Approximate values from a learned model for possibly hypothetical materials.

| Formula | Symmetry | System | Method | Remark | Defect formation energy at mid-gap [eV] |
|---|---|---|---|---|---|
| cubic PaCoSn | F-43m | point defect Ge(Pa), growth conditions most conducive to defect formation | ML-r²SCAN with HSE06 band edges | further charges may be stable | 1.66 |